{"formula": "monoclinic MnFeGe2", "sg": "Cm, No. 8", "case": "diffusion of interstitial Ge, path: the easiest", "xc": "ML-r²SCAN on a learned potential's paths", "migration barrier [eV]": 0.36}
{"formula": "orthorhombic Mg2Al2O5", "sg": "Ima2, No. 46", "case": "migration of the Mg vacancy, ion charge: 3, path: the easiest", "xc": "ML-r²SCAN on a learned potential's paths", "migration barrier [eV]": 1.21}